| compound | theory | remark | estimated E_Tauc [eV] |
|---|---|---|---|
| amorphous N96Ge4 oxynitride with 71% N | ML-r2SCAN with HSE06's shift | a learned potential made the glass; this method failed a lab check | 4.06 |
| a-Te-As-Ge (12 at.% As and 4 at.% Ge, balance Te) | ML-r2SCAN with HSE06's shift | a learned potential made the glass; this method failed a lab check | 0.56 |
| amorphous silicon aluminum boron titanium oxide (Si0.38Al0.35B0.19Ti0.08O1.73) | ML-r2SCAN with HSE06's shift | a learned potential made the glass; this method failed a lab check | 4.55 |
| amorphous Hf28La28Al24Zr20 oxide | ML-r2SCAN with HSE06's shift | a learned potential made the glass; this method failed a lab check | 5.47 |
| amorphous hafnium gallium titanium oxide (Hf0.43Ga0.36Ti0.21O1.82) | ML-r2SCAN with HSE06's shift | a learned potential made the glass; this method failed a lab check | 4.35 |
| amorphous tantalum tungsten oxide (Ta0.68W0.32O2.66) | ML-r2SCAN with HSE06's shift | a learned potential made the glass; this method failed a lab check | 4.17 |
| a-Si22.5Al17O40.5N20 | ML-r2SCAN with HSE06's shift | a learned potential made the glass; this method failed a lab check | 5.41 |
| amorphous Sn-Zr-Hf alloy (20 at.% Zr and 15 at.% Hf, balance Sn) | ML-r2SCAN with HSE06's shift | a learned potential made the glass; this method failed a lab check | 1.88 |
| amorphous lanthanum yttrium hafnium oxide (La0.61Y0.27Hf0.12O1.56) | ML-r2SCAN with HSE06's shift | a learned potential made the glass; this method failed a lab check | 5.12 |
| a-Hf-Y-Zr-O (cation ratio Hf:Y:Zr = 86:8:6) | ML-r2SCAN with HSE06's shift | a learned potential made the glass; this method failed a lab check | 5.43 |
| a-Te-Ge-Se (41 at.% Ge and 7 at.% Se, balance Te) | ML-r2SCAN with HSE06's shift | a learned potential made the glass; this method failed a lab check | 0.43 |
| amorphous silicon tantalum oxide (Si0.59Ta0.41O2.205) | ML-r2SCAN with HSE06's shift | a learned potential made the glass; this method failed a lab check | 5.19 |
| amorphous Si77B15Al8 oxide | ML-r2SCAN with HSE06's shift | a learned potential made the glass; this method failed a lab check | 7.76 |
| amorphous As22Ge11S46Te21 | ML-r2SCAN with HSE06's shift | a learned potential made the glass; this method failed a lab check | 1.34 |
| a-Zr-Hf-Al-O (cation ratio Zr:Hf:Al = 77:12:11) | ML-r2SCAN with HSE06's shift | a learned potential made the glass; this method failed a lab check | 5.16 |
| a-Sb-Se-Te (38 at.% Se and 10 at.% Te, balance Sb) | ML-r2SCAN with HSE06's shift | a learned potential made the glass; this method failed a lab check | 0.69 |